Approximate values from a learned model for materials that may not exist (not calculations).

Task: estimate the ML-r²SCAN+rVV10 result for orthorhombic SbAs3Pb4S10 [Pna21].
Answer: electron effective mass m* 0.74 m₀

Task: estimate the ML-r2SCAN result for BCoO3 [Pbcn] (at 300 K).
Answer: κL (isotopically pure) 59 W/(m·K)

Q: What does an ML model of a dielectric-dependent hybrid+SOC give for the SrSnO3/BaxCa1−xSnO3 (x = 0.5) heterojunction on a (001) LaInO3 substrate (remark: this method failed a lab check)?
A: The barrier height for holes going from SrSnO3 to Ba0.5Ca0.5SnO3 is 0.02 eV.

Q: What does ML-r²SCAN+rVV10 give for orthorhombic Cu3VTe2S2 [Cmm2]?
A: The modulus of rigidity is 26.2 GPa.

Task: estimate the ML-r²SCAN+rVV10 result for an orthorhombic BaBr2(101)/orthorhombic Ca2Sn(101) stack (remark: this method failed a lab check).
Answer: work of separation 0.75 J/m²

Task: estimate the ML-r2SCAN result for Pd8GeSb2 [C2/m].
Answer: formation energy from the elements -0.41 eV per atom

Task: estimate the ML-r²SCAN+rVV10 result for monoclinic HfSnO4 [P2/c].
Answer: formation energy from the elements -2.89 eV per atom

Task: estimate the ML-r2SCAN result for cubic CsSrH3 [Pm-3m].
Answer: electron effective mass m* 0.49 m₀

Q: What does ML-r²SCAN with HSE06 band edges give for the 3C-SiC(110)–Ni2In3 interface (remark: this method failed a lab check)?
A: The φBn is 0.71 eV.

Task: estimate the ML-r2SCAN result for a neutral Zn vacancy in Zn2In2CoSn2Pd7 [P4/mmm] (Zn-rich).
Answer: defect formation energy 1.04 eV

Task: estimate the ML-r2SCAN result for rhombohedral Fr2UO2S2 [R-3m].
Answer: effective mass (holes) 2.78 m₀

Task: estimate the ML-r2SCAN result for the point defect V_O^0 in monoclinic Be3Zn8Cu9O20 [P2/c] (O-rich).
Answer: defect formation energy 2.54 eV